Estimated by a model fitted to DFT

## monoclinic HfO2 (P21/c), Nb on Hf's site next to interstitial F
surrogate HSE06 results
complex binding energy for (Nb_Hf–F_i)^{+1} from Nb_Hf^{+1} + F_i^{0} (isolated defects minus complex): -0.02 eV

## c-Si, complex of a substitutional In impurity and a substitutional Zn impurity
ML-predicted HSE06 results
complex binding energy for neutral defects (isolated defects minus complex): 1.47 eV

## beta-Si3N4, complex of Hf incorporated on the Si sublattice and a vacant Si site
surrogate HSE06 results
complex binding energy for neutral defects (isolated defects minus complex): 1.34 eV

## 4H-SiC, complex of In incorporated on the Si sublattice and a Li interstitial defect
ML-HSE06 results
complex binding energy for EF = Ev + Eg/2 (isolated defects minus complex): 0.78 eV

## alpha-quartz SiO2 (P3_221, trigonal), complex of Re incorporated on the Si sublattice and a H interstitial defect
ML-predicted HSE06 results
complex binding energy for (Re_Si–H_i)^{+2} from Re_Si^{+1} + H_i^{+1} (isolated defects minus complex): -0.77 eV

## alpha-GaN, complex of Y incorporated on the Ga sublattice and interstitial Ga
ML-predicted HSE06 results
complex binding energy for neutral defects (isolated defects minus complex): 0.36 eV

## monoclinic Ga2O3, complex of Al incorporated on the Ga sublattice and Ba incorporated on the Ga sublattice
ML-predicted HSE06 results
complex binding energy for neutral defects (isolated defects minus complex): 0.2 eV

## theta-Al2O3 (C2/m), interstitial Cl next to interstitial Mn
ML-estimated HSE06 results
complex binding energy for (Cl_i–Mn_i)^{0} from Cl_i^{-1} + Mn_i^{+1} (isolated defects minus complex): 1.36 eV

## HfZrO4 (Pc), P on Zr's site next to Y on Zr's site, an ordered alloy
surrogate HSE06 results
complex binding energy for (P_Zr–Y_Zr)^{-2} from P_Zr^{-1} + Y_Zr^{-1} (isolated defects minus complex): 0.06 eV